Rough figures, taken from calculations and perturbed at random

monoclinic ZrO2 (space group P21/c), Ge on Zr's site next to Nb on Zr's site | approximate HSE06 | complex binding energy for Ge_Zr′′ + Nb_Zr^× ⇌ (Ge_Zr–Nb_Zr)′′ (> 0 is attractive) 0.16 eV